Estimated by a model fitted to DFT

monoclinic HfO2, diffusing Fe interstitials carrying total charge +1
functional: surrogate r2SCAN
migration energy: 2.93 eV

hexagonal GaN, Ti on Ga's site next to interstitial Be
functional: ML-estimated HSE06
remark: shallow levels aren't counted
transition level for +3/+2 relative to the VBM: 1.65 eV

θ-Al2O3 (C2/m), complex of arsenic at an oxygen site and sodium substituting for aluminum
functional: estimated HSE06
defect-pair binding energy for As_O(-1) + Na_Al(-2) → As_O–Na_Al(-3): -1 eV

zinc-blende ZnS (F-43m), Mg on Zn's site next to interstitial vanadium (V, which isn't a vacancy)
functional: estimated HSE06
remark: shallow levels aren't counted
(1-/0) thermodynamic transition level below the conduction band edge: 0.11 eV

sinoite (Si2N2O), fluorine in place of one nitrogen atom paired with tellurium replacing a nitrogen atom
functional: ML-predicted HSE06
binding energy of the -3 complex: 0.33 eV

diamond cubic Si (Fd-3m), nearest-neighbour pair of one Ag atom in place of a host Si atom and Ga on the Si sublattice
functional: estimated HSE06
energy lowering upon pairing, Ag_Si(+1) + Ga_Si(-1) + h⁺ → Ag_Si–Ga_Si(+1): 1.28 eV

rock-salt MgO, N on O's site next to interstitial Mn
functional: ML-HSE06
pair binding energy for a Fermi level at the valence band's top: -0.88 eV

zinc-blende GaAs, O substituting for As immediately neighbouring one Mn atom in an interstitial position
functional: ML-HSE06
energy gain upon O_As(+1) + Mn_i(0) → O_As–Mn_i(+1): 0.89 eV

bixbyite Sc2O3, single H interstitial paired with the Cu-on-Sc substitution at nearest-neighbour distance
functional: surrogate HSE06
energy released by the reaction Cu_Sc(-1) + H_i(+1) → Cu_Sc–H_i(0): 0.91 eV

wurtzite AlN (P63mc), 1NN complex of C on the N sublattice with As occupying one N site
functional: surrogate HSE06
pair binding energy for a Fermi level at the conduction band's bottom: 0.11 eV

ZrO2, B on the Zr site paired with a Zr vacancy [-5], tetragonal
functional: ML-HSE06
hopping barrier for long-range diffusion: 2.56 eV

Y2O3, interstitial Si atoms carrying total charge +2, bixbyite
functional: ML-r2SCAN
migration barrier: 1.72 eV